Machine-learning estimates (not calculations).

When intermetallic Sc2Co2In in P4/mbm, #127 is calculated with ML-r²SCAN, the reflectance at a wavelength of 650 nm is 56.3 %. We ran ML-r²SCAN on Ca7La8Hf4MnRe8H49 in F-43m, #216 and found that its atomization energy per atom is 3.82 eV per atom.